Estimates from a network trained on simulations for real and hypothetical materials (not simulated directly).

ML-DFT-r2SCAN predicts that Mg<sub>11</sub>InCo<sub>5</sub>Ir [P-42m, #111] has an elastic constant C<sub>11</sub> of 123 GPa.
ML-DFT-r2SCAN predicts that MgSrRuO<sub>4</sub> [P4<sub>1</sub>22, #91] has an elastic constant C<sub>11</sub> of 237 GPa.
ML-DFT-r2SCAN gives CaYAu<sub>4</sub> [Amm2, #38] an elastic constant C<sub>11</sub> of 122 GPa.
ML-DFT-r2SCAN predicts that Sc8In [I-43m] has an elastic constant C<sub>11</sub> of 91 GPa.
ML-DFT-r2SCAN gives ZrTa5B4Te4C2 [P2] an elastic constant C<sub>11</sub> of 237 GPa.
ML-DFT-r2SCAN gives LaMgOP [P4/nmm, #129] an elastic constant C<sub>11</sub> of 154 GPa.
ML-DFT-r2SCAN gives V<sub>2</sub>AgAu [Pmma, #51] an elastic constant C<sub>11</sub> of 194 GPa.
ML-DFT-r2SCAN predicts that Mg<sub>2</sub>Sc<sub>3</sub>Al<sub>3</sub>PRh<sub>3</sub> [F-43m, #216] has an elastic constant C<sub>11</sub> of 167 GPa.
ML-DFT-r2SCAN gives Ca<sub>2</sub>Ir<sub>3</sub>Ga [R-3m, #166] an elastic constant C<sub>11</sub> of 229 GPa.
ML-r2SCAN+rVV10 predicts that Si<sub>2</sub>GeMo<sub>3</sub>W<sub>6</sub>Se<sub>24</sub> [P3m1, #156] has an elastic constant C<sub>11</sub> of 160 GPa.
ML-DFT-r2SCAN predicts that MgCu<sub>2</sub>Ag<sub>2</sub>P<sub>2</sub>S<sub>6</sub> [P2/c, #13] has an elastic constant C<sub>11</sub> of 98 GPa.
ML-DFT-r2SCAN predicts that HgAu<sub>4</sub>Ge<sub>2</sub>S<sub>7</sub> [R3, #146] has an elastic constant C<sub>11</sub> of 49 GPa.
ML-DFT-r2SCAN gives La2Y4Al3Sn [P-4m2] an elastic constant C<sub>11</sub> of 81 GPa.
ML-DFT-r2SCAN predicts that Li<sub>2</sub>Al<sub>15</sub>CuW<sub>6</sub> [C2/m, #12] has an elastic constant C<sub>11</sub> of 287 GPa.
ML-DFT-r2SCAN predicts that Au<sub>4</sub>InBi [F-43m, #216] has an elastic constant C<sub>11</sub> of 124 GPa.
ML-DFT-r2SCAN gives W<sub>3</sub>Cr [Cmcm, #63] an elastic constant C<sub>11</sub> of 525 GPa.
ML-r2SCAN+U gives Y<sub>2</sub>MgCoO<sub>6</sub> [R-3, #148] an elastic constant C<sub>11</sub> of 294 GPa.
ML-DFT-r2SCAN predicts that Cr2Mo2Ni [I4/mmm] has an elastic constant C<sub>11</sub> of 366 GPa.
ML-DFT-r2SCAN predicts that Ti<sub>3</sub>GeO<sub>8</sub> [I-42m, #121] has an elastic constant C<sub>11</sub> of 356 GPa.
ML-r2SCAN+U gives Ra<sub>3</sub>Zr<sub>2</sub>MoO<sub>9</sub> [C2/m, #12] an elastic constant C<sub>11</sub> of 292 GPa.
ML-DFT-r2SCAN predicts that Zr<sub>3</sub>Rh [C2/m, #12] has an elastic constant C<sub>11</sub> of 169 GPa.
ML-DFT-r2SCAN predicts that La<sub>2</sub>NiCoN [P4/mmm, #123] has an elastic constant C<sub>11</sub> of 174 GPa.
ML-r2SCAN+U predicts that C3 O12 Pr1 Ti4 [Im3̄] has an elastic constant C<sub>11</sub> of 309 GPa.
ML-DFT-r2SCAN predicts that MnTa<sub>2</sub>Al<sub>8</sub> [Immm, #71] has an elastic constant C<sub>11</sub> of 240 GPa.
ML-DFT-r2SCAN gives LiMn(CN)3 [R-3] an elastic constant C<sub>11</sub> of 65 GPa.
ML-DFT-r2SCAN gives Sc6ZnIn5 [Cmmm] an elastic constant C<sub>11</sub> of 138 GPa.
ML-DFT-r2SCAN gives Hf12Mg3Zr15N28 [Cmc21] an elastic constant C<sub>11</sub> of 470 GPa.
ML-DFT-r2SCAN predicts that SmNiCo [P6<sub>3</sub>/mmc, #194] has an elastic constant C<sub>11</sub> of 166 GPa.
ML-DFT-r2SCAN gives Ti<sub>2</sub>ZnCu<sub>3</sub>Ge<sub>4</sub> [Pmc2<sub>1</sub>, #26] an elastic constant C<sub>11</sub> of 200 GPa.
ML-DFT-r2SCAN gives GdIr<sub>3</sub>B<sub>2</sub> [P6/mmm, #191] an elastic constant C<sub>11</sub> of 455 GPa.
ML-DFT-r2SCAN gives Sc<sub>10</sub>Sn<sub>5</sub>Ge<sub>3</sub>P<sub>2</sub>Pd<sub>20</sub> [Amm2, #38] an elastic constant C<sub>11</sub> of 195 GPa.
ML-DFT-r2SCAN predicts that OsNbO<sub>4</sub> [P2<sub>1</sub>, #4] has an elastic constant C<sub>11</sub> of 352 GPa.